Estimated by a model fitted to DFT

{"compound": "Fm-3m ScB12(100) on Pm-3m Fe4N(100)", "method": "ML-predicted r2SCAN+rVV10", "work of separation [J/m²]": 5.55}
{"compound": "NdMg2(111) on top of HoRh(111)", "method": "ML-predicted r2SCAN+rVV10", "work of separation [J/m²]": 2.84}
{"compound": "Fm-3m NbN(100) on P63/mcm Hf5Si3(10-10)", "method": "ML-predicted r2SCAN+rVV10", "work of separation [J/m²]": 3.39}
{"compound": "Au(100) on top of TaNi3(010)", "method": "ML-predicted r2SCAN+rVV10", "work of separation [J/m²]": 3.6}
{"compound": "IrGe(011) on top of Ti2O(01-11)", "method": "ML-predicted r2SCAN+rVV10", "work of separation [J/m²]": 3.29}
{"compound": "LaZn5(0001) on top of Pt3Si(11-1)", "method": "ML-predicted r2SCAN+rVV10", "work of separation [J/m²]": 3.75}
{"compound": "MgIn2S4(100) on top of Cs2PbCl6(100)", "method": "ML-predicted r2SCAN+rVV10", "work of separation [J/m²]": 0.24}
{"compound": "CoGa3(001) on top of Zr5Te6(10-11)", "method": "ML-predicted r2SCAN+rVV10", "work of separation [J/m²]": 1.67}
{"compound": "P4/mbm Mo3B2(201) on Im-3m V(100)", "method": "ML-predicted r2SCAN+rVV10", "work of separation [J/m²]": 4.73}
{"compound": "Zn(0001) on Sr-ended SrMoO3(001) (cubic perovskite structure)", "method": "ML-predicted r2SCAN+rVV10", "remark": "this method has passed no lab check, and failed one on pairs that react", "work of separation [J/m²]": 0.97}
{"compound": "CuZn(110) on Al-ended Ti2AlC(0001) (211 MAX structure)", "method": "ML-predicted r2SCAN+rVV10", "remark": "this method has passed no lab check, and failed one on pairs that react", "work of separation [J/m²]": 2.7}
{"compound": "TiSi2(001) (Cmcm) on top of HoS(100)", "method": "ML-predicted r2SCAN+rVV10", "work of separation [J/m²]": 1.5}
{"compound": "Fm-3m Cu(111) on Fm-3m BaF2(111)", "method": "ML-predicted r2SCAN+rVV10", "remark": "this method failed a lab check: work of separation", "work of separation [J/m²]": 0.51}
{"compound": "Ru(0001) on top of cubic ZrO2(110)", "method": "ML-predicted r2SCAN+rVV10", "remark": "this method failed a lab check: work of separation", "work of separation [J/m²]": 1.66}
{"compound": "TmAu(110) on top of Ag3Sn(100)", "method": "ML-predicted r2SCAN+rVV10", "work of separation [J/m²]": 2.1}
{"compound": "R-3m MgB9N(0001) on P63mc BeO(0001)A", "method": "ML-predicted r2SCAN+rVV10", "work of separation [J/m²]": 2.94}
{"compound": "SrSnO3(001) on top of BaZnF4(010)", "method": "ML-predicted r2SCAN+rVV10", "work of separation [J/m²]": 1.04}
{"compound": "SrCl2(111) on top of cubic CdS(100)", "method": "ML-predicted r2SCAN+rVV10", "work of separation [J/m²]": 0.33}
{"compound": "HfSiS(001) on top of Pd7Se2(001)", "method": "ML-predicted r2SCAN+rVV10", "work of separation [J/m²]": 1.13}
{"compound": "Ir2Si(001) on top of hexagonal GaN(10-10)", "method": "ML-predicted r2SCAN+rVV10", "remark": "this method failed a lab check: work of separation", "work of separation [J/m²]": 2.51}
{"compound": "TiNb3O6(10-11) on top of ZnGeP2(110)", "method": "ML-predicted r2SCAN+rVV10", "work of separation [J/m²]": 1.24}
{"compound": "Sn(110) on top of Pm(0001)", "method": "ML-predicted r2SCAN+rVV10", "work of separation [J/m²]": 2.4}
{"compound": "Sr3Ti2O7(001) on top of Tm2O2S(0001)", "method": "ML-predicted r2SCAN+rVV10", "work of separation [J/m²]": 0.84}
{"compound": "TiSi(110) on top of cubic C(110)", "method": "ML-predicted r2SCAN+rVV10", "remark": "this method failed a lab check: work of separation", "work of separation [J/m²]": 3.94}
{"compound": "PtCoO2(01-12) on top of Mo3Ga(110)", "method": "ML-predicted r2SCAN+rVV10", "work of separation [J/m²]": 3.24}
{"compound": "Sc3InN(100) on top of ZrSiS(001)", "method": "ML-predicted r2SCAN+rVV10", "work of separation [J/m²]": 1.61}
{"compound": "Cu2O(110) on top of Sr3BiN(110)", "method": "ML-predicted r2SCAN+rVV10", "work of separation [J/m²]": 2.19}
{"compound": "Bi(01-12) on top of Ti3AlC(100)", "method": "ML-predicted r2SCAN+rVV10", "work of separation [J/m²]": 1.84}
{"compound": "NdMg2(111) on top of cubic ZrO2(111)", "method": "ML-predicted r2SCAN+rVV10", "remark": "this method failed a lab check: work of separation", "work of separation [J/m²]": 1.41}
{"compound": "VB2(10-12) on top of Pt2Ge(10-11)", "method": "ML-predicted r2SCAN+rVV10", "work of separation [J/m²]": 3.86}
{"compound": "Pm-3m Ba3SnO(100) on Fm-3m Ir(111)", "method": "ML-predicted r2SCAN+rVV10", "work of separation [J/m²]": 2.49}
{"compound": "HfO2(001) (baddeleyite type) covered by Sc(0001)", "method": "ML-predicted r2SCAN+rVV10", "remark": "this method failed a lab check: a work of adhesion's change between two substrates", "work of separation [J/m²]": 2.53}